Machine-learning estimates, not calculations

* half-Heusler YPtSb(100)/trirutile MgSb₂O₆(001) interface: surrogate r2SCAN+rVV10 ideal work of separation 2.89 J m-2
* orthorhombic Na₂PtO₂(011)/rhombohedral LaAlO₃(10-14) interface: surrogate r2SCAN+rVV10 ideal work of separation 0.76 J m-2
* bcc Na(100)/bcc Cs(110) interface: surrogate r2SCAN+rVV10 ideal work of separation 0.25 J m-2
* cubic ZrRu(100)/cubic RbGeI₃(100) interface: surrogate r2SCAN+rVV10 (remark: this method failed a lab check: work of separation) ideal work of separation 2.36 J m-2
* hexagonal Ti(0001)/α-Pt₂Si(112) interface: surrogate r2SCAN+rVV10 ideal work of separation 4.57 J m-2
* Pm-3m PrCd(111) on P4mm BaTiO3(100): surrogate r2SCAN+rVV10 (remark: this method failed a lab check: work of separation) ideal work of separation 2.34 J m-2
* bcc Na(110)/tetragonal Ti₂N(111) interface: surrogate r2SCAN+rVV10 ideal work of separation 1.09 J m-2
* Cmcm NbB(111) on I4/mmm RbAgO(110): surrogate r2SCAN+rVV10 (remark: this method failed a lab check: work of separation) ideal work of separation 2.01 J m-2
* tetragonal ZnGeAs₂(110)/orthorhombic CaZrO₃(100) interface: surrogate r2SCAN+rVV10 ideal work of separation 1.2 J m-2
* Mn5Si3-type Y₅Si₃(0001)/hexagonal WC(10-10) interface: surrogate r2SCAN+rVV10 ideal work of separation 3.02 J m-2
* tetragonal Ti₅Te₄(110)/tetragonal Ir₃Si(001) interface: surrogate r2SCAN+rVV10 ideal work of separation 2.51 J m-2
* cubic PbSe(100)/tetragonal Ba₃In₂O₆(001) interface: surrogate r2SCAN+rVV10 ideal work of separation 1.08 J m-2
* cubic MgSe(100)/trigonal CaMg₂As₂(0001) interface: surrogate r2SCAN+rVV10 ideal work of separation 0.67 J m-2
* P-62m Pd2Si(11-21) on Pnma Ni2Si(001): surrogate r2SCAN+rVV10 ideal work of separation 3.17 J m-2
* Pm-3m CoGa(110) on I4/mmm Gd2BiO2(001): surrogate r2SCAN+rVV10 ideal work of separation 2.43 J m-2
* pyrite-type RuTe₂(110)/cubic CdTe(110) interface: surrogate r2SCAN+rVV10 ideal work of separation 0.8 J m-2